Surrogate-model predictions

| compound | theory | remark | work of separation [J/m²] |
|---|---|---|---|
| Tc(0001) [P6_3/mmc] covered by LaRh2(111) [Fd-3m] | surrogate r²SCAN+rVV10 | - | 3.3 |
| SrTiO3(110) [Pm-3m] covered by VB(001) [Cmcm] | surrogate r²SCAN+rVV10 | this method failed a lab check: work of separation | 1.6 |
| P-3m1 Sb2Te(0001) on R-3m Bi2Te3(0001) | surrogate r²SCAN+rVV10 | this method failed a lab check: work of separation | 0.4 |
| Au(111) on CaWO4(112) (scheelite structure) | surrogate r²SCAN+rVV10 | this method failed a lab check: a work of adhesion's change between two substrates | 0.5 |
| P6/mmm TaB2(10-11) on P63/mmc TaS2(0001) | surrogate r²SCAN+rVV10 | - | 1.3 |
| P63/mmc Co(0001) on Cmcm SrSn(001) | surrogate r²SCAN+rVV10 | - | 1.9 |
| Cu3VS4(100) [P-43m] covered by TiGa3(112) [I4/mmm] | surrogate r²SCAN+rVV10 | this method failed a lab check: work of separation | 1.5 |
| TmIn3(100) [Pm-3m] covered by In(101) [I4/mmm] | surrogate r²SCAN+rVV10 | - | 1.5 |